Estimates, from a fitted model

# ML-estimated electron affinity [eV]; ML-estimated highest optical phonon frequency [THz]
sodium copper oxide (Na$_2$CuO$_2$) 2.7 18.0
barium gallium telluride (BaGa$_2$Te$_4$) 3.8 7.02
Al$_2$Ba$_3$Te$_4$Se$_2$ 2.7 10.9
InBiAs2S6 (P21, no. 4) 4.3 11.1
LaN$_{0.98}$C$_{0.02}$ 2.5 7.97
magnesium tin nitride (Mg$_{1.7}$Sn$_{0.3}$N$_2$) 2.0 23.1
Ga$_{1.4}$P$_{0.6}$O$_3$ 3.1 32.5
GeH$_6$CNCl$_3$ 2.9 84.8
Cu$_{1.96}$Se$_{0.95}$Y$_{0.05}$ 3.8 7.22
palladium chloride (PdCl$_4$) 5.6 12.8
calcium magnesium mercury telluride (CaMg$_2$Hg$_2$Te$_5$) 3.8 8.30
Cs-Pd compound CsPd 1.5 6.62
barium silver hafnium selenide (BaAg$_2$HfSe$_4$) 3.6 7.32
magnesium rhodium sulfide (MgRh$_2$S$_4$) 4.4 11.5
K-Au compound KAu 2.0 3.02
Bi$_2$Cr$_{15}$Tl$_3$Te$_3$S$_{24}$ 4.3 11.6
AgInCs$_2$I$_3$Br$_3$ 4.3 5.81
SiO$_{1.98}$S$_{0.02}$ 3.3 35.4
SnH5CI1.8Br1.2N2 3.9 88.3
potassium rubidium bromide (K$_{0.9}$Rb$_{0.1}$Br) 0.73 3.87
W$_2$SnCs$_2$C$_2$Br$_2$O$_2$ 3.0 39.7
iridium rhodium selenide (Ir$_{0.455}$Rh$_{0.455}$Se$_2$) 4.9 8.00
zinc magnesium oxide (Zn$_{0.6}$Mg$_{0.4}$O) 3.6 18.2
zinc tin nitride (Zn$_{1.8}$Sn$_{0.2}$N$_2$) 3.9 21.9